amorphous 54Nb2O5-46Al2O3 (mol%) was studied in ML-r2SCAN (remark: a learned potential made the glass), where its ε_s equals 14.9.
the Sn(101)/monolayer SnSe contact was studied in ML-r2SCAN+rVV10, where its energy per unit area to separate the interface into unrelaxed slabs equals 0.54 J/m2.
The Sn–Ir antisite pair in Ir4SnBi12 in Im-3 (charge: 0) was studied in ML-r2SCAN, where its formation energy of a close antisite pair equals 2.53 eV.
Within an ML model of a dielectric-dependent hybrid with spin–orbit coupling, BiGaO3/NaSbO3 grown on BiAl0.5Y0.5O3(001) (remark: this method failed a lab check) is found to have a valence band offset E_v(first layer) − E_v(second layer) of 1.78 eV.
Within ML-r2SCAN, SrIn2SnO6 in Cmce is found to have an effective mass (holes) of 3.3 m₀.
Within ML-HSE06, Na4Al3Zn4GaS12 in Cmm2 is found to have an estimated E_gap of 3.75 eV.
KBaScMoO6 in F-43m was studied in ML-r2SCAN, where its compression modulus equals 155 GPa.
Within ML-r2SCAN, quasi-harmonic to first order, YPdTl in P-62m is found to have a mean linear thermal expansion coefficient at 300 K from r2SCAN of 14.7 ppm/°C.